Approximate values: calculated results with some random noise added.

Within the approximate HSE06 hybrid DFT approximation, the 3D migration barrier for Sn$_{\mathrm{i}}$ diffusion in 3C-SiC (q=+4) takes the value 4.93 eV.
Method: approximate r2SCAN meta-GGA; property: shift in band alignment of In$_{0.5}$Al$_{0.5}$As with respect to InP; structure: scandium sitting on aluminum or indium sites where the In$_{0.5}$Al$_{0.5}$As layer meets the underlying InP(001) (0.72×10¹⁴/cm²); value: about 0.00 eV.
In approximate r2SCAN (VASP, on a learned potential's structure, coarse mesh), the segregation energy per point defect associated with the Rh Σ11(113) GB with P and H co-segregated to interstitial sites 1 and 2 respectively is about -0.4 eV.
The approximate r2SCAN meta-GGA result for the binding energy (isolated defects minus complex) for C$_{\mathrm{B}}^{+}$ + V$_{\mathrm{B}}^{0}$ -> (C$_{\mathrm{B}}$-V$_{\mathrm{B}}$)$^{+}$ of a C–vacancy defect pair (C$_{\mathrm{B}}$–V$_{\mathrm{B}}$) in zinc blende BN is 0.5 eV.
Applied to beryllium sitting on aluminum or gallium sites where the Al$_{0.25}$Ga$_{0.75}$N layer meets the underlying GaN(0001) (2.85×10¹⁴/cm²), approximate HSE06 hybrid DFT gives the segregation energy from bulk GaN as 0.0 eV.
In the case of B on Si's site next to a vacancy of N in Si2N2O (Cmc21) (remark: B_Si–v_N(+2) can rearrange into a lower defect; B_Si–v_N can rearrange into a lower defect), the (0/2+) level's depth below the conduction band minimum from approximate HSE06 hybrid DFT is 5.48 eV.
Density functional theory with approximate r2SCAN+rVV10 with HSE06 band edges puts the Schottky barrier Φ$_n$ for the CuZn (110)/YF$_3$ (001) interface at about 4.06 eV.
The entry for Sc on Hf's site next to Sc on Hf's site in monoclinic HfO2 (P21/c) (remark: the host may rearrange around Sc_Hf–Sc_Hf(+1)) records the approximate HSE06 hybrid DFT (0/+) level relative to the valence band maximum as about 0.45 eV.
If approximate r2SCAN (Ansatz, on VASP's structure) is used for As for Si in the film (site 23, with 7 Ti and 2 Si as neighbours) at a contact of amorphous Ti0.50Si0.50 on Si, wide sample 7, the resulting bulk-to-site segregation energy is about -0.28 eV.
Next is La$_{\mathrm{i}}$ diffusion in bulk 2H-WSe$_2$ (q=+3) (remark: r2SCAN's barrier changed by -0.38 eV from the smaller supercell to the larger, so it may not be converged in the cell's size), where approximate HSE06 hybrid DFT puts the migration energy for two-dimensional diffusion in the (0 0 1) plane at 1.7 eV.
In this work, the segregation energy from bulk In$_{0.5}$Al$_{0.5}$As for F as an interstitial at the interface of In0.5Al0.5As on In0.5Ga0.5As(001) (1.44×10¹⁴ per cm²) at the approximate r2SCAN meta-GGA level is -0.09 eV.
Approximate r2SCAN+rVV10 with HSE06 band edges predicts the Schottky barrier Φ$_p$ for the hexagonal AuSn (10$\bar{1}$0)/cubic CrN (100) interface (remark: this method failed a lab check: a barrier's change between two metals on one substrate) to be 1.1 eV.
The approximate r2SCAN+rVV10 with HSE06 band edges value of the ΔE$_c$ (HfSeS relative to HfS$_2$) for the 2D heterostructure HfSeS/HfS$_2$ is 0.11 eV.
For reference, the approximate r2SCAN meta-GGA highest transition state energy for dopant hopping for S-vacancy-assisted migration of S-site O in zinc blende ZnS (q=+2) is about 1.87 eV.
